Surrogate-model predictions

film of CoSi2(110) on W2B(001) by ML-r²SCAN+rVV10 -> W_sep 5 J/m^2
film of Co2MnGa(100) on SiC(100) [F-43m] by ML-r²SCAN+rVV10 (remark: this method failed a lab check: work of separation) -> W_sep 5.3 J/m^2
film of ZrTe(11-20) on CuInSe2(101) by ML-r²SCAN+rVV10 (remark: this method failed a lab check: work of separation) -> W_sep 1.2 J/m^2
film of PdSb2(100) on PtGe2(110) by ML-r²SCAN+rVV10 -> W_sep 1.1 J/m^2
Fm-3m La(100) on Fd-3m Bi2Ru2O7(100) by ML-r²SCAN+rVV10 -> W_sep 5.9 J/m^2
film of TiSi2(010) [Fddd] on TaGe2(10-11) by ML-r²SCAN+rVV10 -> W_sep 3.1 J/m^2
P63/mmc Ta3AlC2(0001) on Fm-3m Be2C(111) by ML-r²SCAN+rVV10 (remark: this method failed a lab check: work of separation) -> W_sep 4.6 J/m^2
film of Ti2N(111) on KLuS2(10-14) by ML-r²SCAN+rVV10 (remark: this method failed a lab check: work of separation) -> W_sep 1.2 J/m^2